ML-r2SCAN+rVV10 with HSE06 band edges predicts that Nb₂CS₂/ML PdS₂ (remark: this method failed a lab check) has a barrier height ΦBn of 1.5 eV. ML-DFT-r2SCAN predicts that CsTaO2 in P63/mmc (at 300 K) has a κL (isotopically pure) of 22 W m-1 K-1. ML-r2SCAN+rVV10 with HSE06 band edges gives Os(10-10)/ML GaTe (remark: this method failed a lab check) a barrier height ΦBn of 0.9 eV. ML-r2SCAN+rVV10 gives C₄H₅N₅O₂ in #14 a hole effective mass mp* of 8 m₀. ML-DFT-r2SCAN predicts that amorphous P₀.₇₉C₀.₂₁ (density 2.223 g/cm³) (remark: a learned potential made the glass) has a low-frequency dielectric constant of 16. ML-DFT-r2SCAN predicts that neutral Vac_{Mg} in Ca2 Ir5 Mg1 in #63 (Mg-rich growth conditions) has a defect formation enthalpy ΔHf of 2.3 eV. ML-r2SCAN+rVV10 predicts that bilayer TaSe2 (remark: this method failed a lab check) has a work of separation W_sep of 0.36 J m⁻². ML-DFT-r2SCAN predicts that Pt1 Si2 Y1 in #71 has a ΔEf of -1.0 eV per atom. ML-r2SCAN+rVV10 gives Sr5Al2Ga6SiO19 in P-1 a shear modulus of 43 GPa. ML-r2SCAN+U and HSE06 gives strontium molybdate(IV) in #14 a high-frequency relative permittivity of 7.2. ML-r2SCAN with HSE06 band edges gives Sr_{Ca} in C2 Ca1 O6 Sr1 in #167 (remark: further charges may be stable) an E(+/0) - E_VBM of 1.0 eV. ML-DFT-r2SCAN gives Bi1 Nb1 O6 Ti1 in #102 a shear modulus of 73 GPa. ML-DFT-r2SCAN gives amorphous Zn₀.₃₃Sn₀.₂₉In₀.₁₉W₀.₁₉O₁.₇₆₅ (remark: a learned potential made the glass) a low-frequency dielectric constant of 15. ML-r2SCAN with HSE06 band edges predicts that YSn₃/GaP(110) (remark: this method failed a lab check) has a barrier height ΦBn of 1.2 eV. ML-r2SCAN+rVV10 gives TbPd(CN)₆·4H₂O in #63 an incompressibility of 33 GPa. ML-r2SCAN+rVV10 gives the (111) surface of SnRu2 in Fd-3m a workfunction of 4.6 eV.